Values estimated by a neural network for known or invented materials

[ML-r²SCAN+rVV10] Re-terminated rhenium diboride-structured ReB2(0001)/Pd(111) interface (remark: this method failed a lab check): separation work = 5.0 J m-2